Surrogate-model predictions

| crystal | theory | remark | interfacial work of separation [J/m2] |
|---|---|---|---|
| TlF(100) (Pbcm) with a Bi2O2Se(112) (I4/mmm) overlayer | ML-predicted r2SCAN+rVV10 | - | 0.35 |
| SrZnF4(001) (I4_1/a) with an AlInN2(010) (Pmc2_1) [wurtzite (10-10)] overlayer | ML-predicted r2SCAN+rVV10 | - | 1.28 |
| LaSF(001) (P4/nmm) with a Fe3O4(100) (Fd-3m) overlayer | ML-predicted r2SCAN+rVV10 | this method failed a lab check: work of separation | 1.1 |
| Na(110)/BaF2(111) (fluorite type) interface | ML-predicted r2SCAN+rVV10 | this method failed a lab check: a work of adhesion's change between two substrates | 0.28 |
| Y5Si3(0001) (P6_3/mcm) with a FeRh(110) (Pm-3m) overlayer | ML-predicted r2SCAN+rVV10 | - | 2.84 |
| Nb3B4(001) (Immm) with a Hf2S(10-12) (P6_3/mmc) overlayer | ML-predicted r2SCAN+rVV10 | - | 4.39 |
| KSmS2(10-14) (R-3m) with a PbSe(110) (Fm-3m) overlayer | ML-predicted r2SCAN+rVV10 | - | 0.46 |
| Ce(111)/ZrN(001) (rock salt type) interface | ML-predicted r2SCAN+rVV10 | this method has passed no lab check, and failed one on pairs that react | 2.39 |